- neodymium titanium silicide (Nd₂Ti₃Si₄) [P4₁2₁2]: ML-r²SCAN σ_abs/V for a small spherical nanoparticle in water at λ = 700–1350 nm 5.79 μm²/μm³
- Mg-Ni-Ga compound Mg₃Ni₂Ga₄ [P2/m]: ML-r²SCAN σ_abs/V for a small spherical nanoparticle in water at λ = 700–1350 nm 4.09 μm²/μm³
- Y-Ni-Ir compound YNi₂Ir₂ [I4/mmm]: ML-r²SCAN σ_abs/V for a small spherical nanoparticle in water at λ = 700–1350 nm 3.81 μm²/μm³
- La-Ga-Ti compound La₂Ga₂Ti [C2/m]: ML-r²SCAN σ_abs/V for a small spherical nanoparticle in water at λ = 700–1350 nm 4.84 μm²/μm³
- Ac-Au-In compound AcAu₈In₂ [C2/m]: ML-r²SCAN σ_abs/V for a small spherical nanoparticle in water at λ = 700–1350 nm 3.33 μm²/μm³
- ScThN [P-6m2]: ML-r²SCAN σ_abs/V for a small spherical nanoparticle in water at λ = 700–1350 nm 5.35 μm²/μm³
- DyTi₂ZnGa₅Fe [P3m1]: ML-r²SCAN σ_abs/V for a small spherical nanoparticle in water at λ = 700–1350 nm 4.28 μm²/μm³
- Zr6CrRu5 [Immm]: ML-r²SCAN σ_abs/V for a small spherical nanoparticle in water at λ = 700–1350 nm 4.20 μm²/μm³
- Zr-Pd-Al compound ZrPd₄Al₃ [R3̄m]: ML-r²SCAN σ_abs/V for a small spherical nanoparticle in water at λ = 700–1350 nm 5.69 μm²/μm³
- lanthanum copper gallium silicide (LaCu₂GaSi) [I4mm]: ML-r²SCAN σ_abs/V for a small spherical nanoparticle in water at λ = 700–1350 nm 8.10 μm²/μm³
- Ni-Pt compound NiPt₈ [C2/m]: ML-r²SCAN σ_abs/V for a small spherical nanoparticle in water at λ = 700–1350 nm 2.18 μm²/μm³
- MgRu5Re2 [P4/mmm]: ML-r²SCAN σ_abs/V for a small spherical nanoparticle in water at λ = 700–1350 nm 2.55 μm²/μm³
- Sr-Au-Al compound SrAu₃Al₂ [P6/mmm]: ML-r²SCAN σ_abs/V for a small spherical nanoparticle in water at λ = 700–1350 nm 3.95 μm²/μm³
- SrPd4Ge6 [I-42m]: ML-r²SCAN σ_abs/V for a small spherical nanoparticle in water at λ = 700–1350 nm 5.13 μm²/μm³
- palladium bismuth antimonide (Pd₇BiSb₂) [I4/mmm]: ML-r²SCAN σ_abs/V for a small spherical nanoparticle in water at λ = 700–1350 nm 5.17 μm²/μm³
- iron platinum boride (Fe₂Pt₂B) [P4/mbm]: ML-r²SCAN σ_abs/V for a small spherical nanoparticle in water at λ = 700–1350 nm 4.47 μm²/μm³
- Cu5Ge [Cmmm]: ML-r²SCAN σ_abs/V for a small spherical nanoparticle in water at λ = 700–1350 nm 2.03 μm²/μm³
- Ta₃Mn₆Fe₉Mo₆Ir₂ [P4/mmm]: ML-r²SCAN σ_abs/V for a small spherical nanoparticle in water at λ = 700–1350 nm 3.50 μm²/μm³
- Mg8Al [I4/mmm]: ML-r²SCAN σ_abs/V for a small spherical nanoparticle in water at λ = 700–1350 nm 1.24 μm²/μm³
- La2Pd4ZnGe3 [P-4m2]: ML-r²SCAN σ_abs/V for a small spherical nanoparticle in water at λ = 700–1350 nm 7.06 μm²/μm³
- LaTi2P4 [P-31m]: ML-r²SCAN σ_abs/V for a small spherical nanoparticle in water at λ = 700–1350 nm 5.20 μm²/μm³
- Ti-Pd-Al compound Ti₂PdAl [I4/mmm]: ML-r²SCAN σ_abs/V for a small spherical nanoparticle in water at λ = 700–1350 nm 5.76 μm²/μm³
- neodymium aluminum oxide (Nd₆Al₂O) [Fm3̄m]: ML-r²SCAN σ_abs/V for a small spherical nanoparticle in water at λ = 700–1350 nm 4.74 μm²/μm³
- lanthanum rhodium germanide (LaRh₂Ge₂) [P4/nmm]: ML-r²SCAN σ_abs/V for a small spherical nanoparticle in water at λ = 700–1350 nm 5.98 μm²/μm³